These calculated values have been blurred a little, so none is exact.

For the vacancy–nitrogen complex (VSi–NC) in 4H-silicon carbide (remark: N_C–v_Si can rearrange into a lower defect; v_Si can rearrange into a lower defect), approximate hybrid DFT (HSE06) gives the complex binding energy for EF at midgap (energy cost of separating the pair) as about 2.01 eV.
The entry for the hydrogen–fluorine complex (Hᵢ–F_O) in zirconium silicate (I4₁/amd) records the approximate DFT (r2SCAN) complex binding energy for (F_O–Hᵢ)′ formed from F_O× + Hᵢ′ (energy cost of separating the pair) as 1.0 eV.
For the complex binding energy for EF at midgap (energy cost of separating the pair) of S on N's site next to Sn on Ga's site in wurtzite GaN (P63mc), approximate hybrid DFT (HSE06) yields about -0.95 eV.
In the approximate hybrid DFT (HSE06) description of interstitial H next to interstitial H in cubic BAs (F-43m), the complex binding energy for EF at the CBM (energy cost of separating the pair) is about 0.49 eV.
In the case of the tungsten–sulfur complex (WHf–SO) in monoclinic hafnium oxide (P2₁/c) (remark: S_O–W_Hf(+6) may not be converged; the host may rearrange around S_O–W_Hf(+6); a level of S_O–W_Hf may be missing), the complex binding energy for (S_O–W_Hf)•••••• formed from S_O•••• + W_Hf•• (energy cost of separating the pair) from approximate hybrid DFT (HSE06) is -1.29 eV.
At the approximate hybrid DFT (HSE06) level, the complex binding energy for (Nb_Zr–Oᵢ)•• formed from Nb_Zr• + Oᵢ• (energy cost of separating the pair) for the oxygen–niobium complex (Oᵢ–Nb_Zr) in m-zirconia is -0.81 eV.
In the case of the yttrium–fluorine complex (YZr–FO) in zircon-type ZrSiO₄, the complex binding energy for (F_O–Y_Zr)• formed from F_O• + Y_Zr× (energy cost of separating the pair) from approximate hybrid DFT (HSE06) is about -0.2 eV.
[approximate hybrid DFT (HSE06)] The complex binding energy for (Ge_Si–Ge_Si)′′ formed from Ge_Si′ + Ge_Si′ (energy cost of separating the pair) for the germanium–germanium complex (GeSi–GeSi) in quartz (silica) (P3₂21) (remark: Ge_Si–Ge_Si(-2) has rearranged away from the named sites; some electrons of Ge_Si–Ge_Si(-2) may be the host's own; the host may rearrange around Ge_Si–Ge_Si(-2)) is about 0.37 eV.
Using approximate DFT (r2SCAN), we find that the complex binding energy for (P_Si–Oᵢ)• formed from P_Si• + Oᵢ× (energy cost of separating the pair) for the oxygen–phosphorus complex (Oᵢ–P_Si) in silicon is about 0.30 eV.
With the approximate hybrid DFT (HSE06) functional, the complex binding energy for (C_N–O_N)• formed from C_N× + O_N• (energy cost of separating the pair) for C on N's site next to O on N's site in wurtzite GaN (P63mc) works out to 0.0 eV.
When the hydrogen–tantalum complex (Hᵢ–Ta_Hf) in baddeleyite-type hafnium oxide is treated with approximate hybrid DFT (HSE06), the complex binding energy for (Ta_Hf–Hᵢ)′′ formed from Ta_Hf′ + Hᵢ′ (energy cost of separating the pair) is -0.74 eV.
The complex binding energy for Fermi level at the host's own trapped hole's level (energy cost of separating the pair) obtained with approximate hybrid DFT (HSE06) for the tantalum–germanium complex (TaZr–GeZr) in m-zirconia is -0.04 eV.
Applied to F on O's site next to interstitial H in cubic Y2O3 (Ia-3), approximate PBE0 gives the complex binding energy for (F_O–Hᵢ)•• formed from F_O• + Hᵢ• (energy cost of separating the pair) as -0.04 eV.
For the oxygen–carbon complex (ON–CN) in h-boron nitride (P6₃/mmc), we find the approximate DFT (r2SCAN) complex binding energy for (C_N–O_N)• formed from C_N× + O_N• (energy cost of separating the pair) to be about 0.15 eV.
The approximate hybrid DFT (HSE06) complex binding energy for (Ga_Zn–Sn_In)•• formed from Ga_Zn• + Sn_In• (energy cost of separating the pair) for Ga on Zn's site next to Sn on In's site in InGaZnO4 (P2/m, an ordered alloy) is -0.50 eV.
Estimated complex binding energy for (Cl_S–Re_W)× formed from Cl_S× + Re_W× (energy cost of separating the pair) for Cl on S's site next to Re on W's site in 2H-WS2 (P63/mmc) (remark: the donor level of Re_W is probably too deep) (approximate hybrid DFT (HSE06)): 1.0 eV.
